All results below come from a machine-learned surrogate that estimates what the named method would give; none is a calculation or measurement. Some random noise has been added.

For AgMg(110) deposited over 7.6e14 Ti atoms per square centimetre on bixbyite-type In2O3(110) (remark: this method failed a lab check: a work of adhesion's change between two substrates), the estimated r2SCAN+rVV10 impurity-modified work of separation is 1.1 J/m2.
Going by estimated r2SCAN, the solute segregation energy (energy with the dopant at its preferred interface site less that with it in the semiconductor) for one C atom in an interstitial position located at the Si(111)/Bi boundary (remark: an idealized interface) should be about -1.1 eV.
Using estimated r2SCAN, we find that the dopant segregation energy for As substituting for Si at the buried interface of Mo2C-covered Si(110) (remark: an idealized interface) is -1.1 eV.
As for Re substituting for Sn with one H atom in place of a host O atom as its nearest neighbour in litharge-type SnO (remark: all defects neutral), the defect-defect binding energy with estimated HSE06 comes out at 1.4 eV.
For the segregation energy (final minus initial energy as the dopant leaves the semiconductor interior for the best interface site) for the Yb3Ge5/Si(111) heterointerface hosting C at an interstitial site (remark: an idealized interface), the estimated r2SCAN value is -1.08 eV.
The predicted binding energy (separated minus paired, all defects neutral) for As substituting for Sb adjacent to interstitial Hf in zinc-blende GaSb, using estimated HSE06, is about 0.5 eV.
Entry for ScB2(10-11) (aluminium diboride structure) covered first with 7.2 atoms/nm² of Cr and then with Au(001) (remark: this method has passed no lab check, and failed one on pairs that react): estimated r2SCAN+rVV10 work of separation (relaxed separated slabs minus the joined interface, per unit area, with the impurity on its preferred side) = 3.5 J/m2.
For a system consisting of an extra O atom between lattice sites at the Ge(111) face beneath a layer of TiAl (remark: an idealized interface), the estimated r2SCAN dopant segregation energy (positive if the dopant prefers the semiconductor interior to every interface site) is about -2.3 eV.
In the estimated r2SCAN description of Ga on a host lattice site at the interface that Si(001) forms with amorphous AlO1.29N0.14 (remark: an idealized interface; a learned potential made the glass), the best-site segregation energy (interface minus semiconductor interior) is -0.15 eV.
